| Crystal | Symmetry | Method | Bulk modulus B0 [GPa] |
|---|---|---|---|
| Si₃MoCu₂ | Cmmm, orthorhombic | ML-r2SCAN | 171 |
| Pr₂MgO₄ | I4/mmm, tetragonal | ML-r2SCAN | 156 |
| Mg₂Be(CN₂)₃ | Pc, monoclinic | ML-r²SCAN+rVV10 | 96 |
| GeSiAs2 | Pnma | ML-r²SCAN+rVV10 | 32.8 |